Properties predicted by machine learning.

an ML model of a dielectric-dependent hybrid+SOC gives a β-AlIn0.5Ga0.5O3/β-Al0.5In0.25Ga1.25O3 heterostructure on β-AlGaO3(001) (remark: this method failed a lab check) an electron barrier from the first layer into the second of 0.13 eV.